Estimates from a network trained on simulations for materials that may not exist (not calculations)

| formula | symmetry | system | functional | remark | result |
|---|---|---|---|---|---|
| MgS | R3m | Cu substituting for Mg (CuMg) | ML-HSE06 | further charges may be stable | transition level above valence band (+1/0) 0.30 eV |
| amorphous gallium-germanium-sulfur (26 at.% Ga, 33 at.% Ge and 41 at.% S) | - | - | ML-r2SCAN+D3 | a learned potential made the glass | formation energy -0.34 eV/atom |
| CaMnSeS | P4$_{3}$ | - | ML-r²SCAN | - | estimated band gap 2.27 eV |
| BaCoO$_{2}$ | P3$_{1}$21 | - | ML-r2SCAN+U and HSE06 | - | static dielectric constant 13.2 |
| GeSeS | P2$_{1}$/c | - | ML-vdW-DF3-opt2 | - | estimated band gap 1.50 eV |
| Y$_{5}$Si$_{3}$ on a diamond(110) substrate | - | - | ML-r²SCAN | - | interface energy 3.65 J/m² |
| interface between Cd(0001) and ScPO$_{4}$(100) | - | - | ML-r2SCAN+rVV10 with HSE06 band edges | - | electron barrier 1.57 eV |
| Y14MgAl | P4/mmm | - | ML-r²SCAN | - | bulk modulus 40.9 GPa |
| Mg$_{6}$Sn$_{9}$Hg$_{4}$Te$_{12}$ | P-4m2 | - | ML-HSE06 | - | estimated band gap 0.26 eV |
| BaLa$_{2}$Te$_{3}$ | P-3m1 | - | ML-HSE06 | - | estimated band gap 0.00 eV |
| monolayer BiOCl on Ta2Se | - | - | ML-r2SCAN+rVV10 | - | unrelaxed work of separation 0.26 J/m² |
| RbY2TaZn2Se7 | P-1 | - | ML-DD-r2SCANH with spin-orbit coupling | - | estimated band gap 1.30 eV |
| OsSbP | P2/m | - | ML-r2SCAN+rVV10 | - | shear modulus 123 GPa |
| Pa$_{2}$AlGe$_{5}$ | P4/mmm | - | ML-PBEsol | - | phonon-limited resistivity at 300 K 15.4 μΩ cm |
| rhombohedral KDyS$_{2}$(10-14) covered by monoclinic LaTaO$_{4}$(100) | - | - | ML-r2SCAN+rVV10 with HSE06 band edges | 4f levels left out | valence offset (film less substrate) -2.19 eV |
| Zn$_{2}$Ni$_{2}$S$_{7}$ | Fd-3m | - | ML-HSE06 | - | estimated band gap 0.00 eV |
| C14H14N4O2 | P-1 | - | ML-r2SCAN+rVV10 | - | formation energy -0.11 eV per atom |
| Ti$_{5}$Ge$_{3}$ on a Ga$_{2}$AsP(110) substrate | - | - | ML-r²SCAN | - | interface energy 0.44 J/m² |
| Rb2TiAl7Sb4P5 | R3 | - | ML-HSEsol | - | static dielectric constant 12.4 |
| Co(Zr) alloy at 650 K | - | - | ML-r²SCAN | - | free energy of segregation to grain boundaries -0.99 eV |
| Mg14Al14SeS36 | P-3m1 | (11-20) surface | ML-r2SCAN+rVV10 | - | surface energy 0.83 J/m² |
| Ba$_{2}$Ca$_{2}$P$_{2}$O | I4/mmm | - | ML-r2SCAN+rVV10 | - | electron effective mass 0.271 electron masses |
| BaPd$_{2}$AlTe$_{4}$ | I-42m | - | ML-r2SCAN+rVV10 | - | estimated band gap 0.00 eV |
| PtCr$_{2}$S$_{4}$ homobilayer | - | - | ML-r2SCAN+rVV10 | this method failed a lab check | work of separation 0.438 J/m² |